Estimated by a model fitted to DFT

crystal	symmetry	system	functional	result
quartz (SiO2)	P3221	Mg_Si-O_i pair	ML-estimated HSE06	complex binding energy for total charge +1 2.7 eV
rutile TiO2	-	substitutional Ti on the O sublattice beside an In atom occupying a Ti site	ML-predicted HSE06	pair binding energy at total charge -1 0.34 eV
rutile GeO2	P42/mnm	C_O substitutional defect and a single Y atom replacing Ge side by side	ML-estimated HSE06	energy lowering upon pairing, C_O(-2) + Y_Ge(-1) → C_O–Y_Ge(-3) -1.25 eV
2H-MoS2	P63/mmc	Re-on-Mo substitution in the first coordination shell of a single Si atom replacing Mo	surrogate HSE06	E_B (neutral) 1.05 eV